hexagonal AgGd₃Mg₂ (P6₃/mmc) by ML-DFT (r2SCAN) => reflectance at 450 nm 48.9 %
rhombohedral F₂NiZn (R3̄m) by ML-r²SCAN+U+rVV10 => reflectance at 450 nm 34.5 %
Sc4AuBN (Cmcm) by ML-DFT (r2SCAN) => reflectance at 450 nm 42.8 %
trigonal Ca₇Ni₁₀PdRh₇Sr₁₄ (P3m1) by ML-DFT (r2SCAN) => reflectance at 450 nm 48.4 %